Learned estimates of DFT results for materials that may not exist (not first-principles results).

ML-r2SCAN run on cubic KZn13(3 3 1) surface (Fm-3c) finished: work function = 3.67 eV
ML-r2SCAN run on tetragonal GaZnPb3(0 0 1) surface (I4mm) finished: surface energy = 0.31 J/m²